Machine-learning estimates, not calculations

CuS₂(100) on CrN(100)
functional: surrogate r2SCAN+rVV10
remark: this method failed a lab check: work of separation
work of separation: 0.95 J/m²

P213 CoSi(100) on Fm-3m HfN(100)
functional: surrogate r2SCAN+rVV10
work of separation: 3.06 J/m²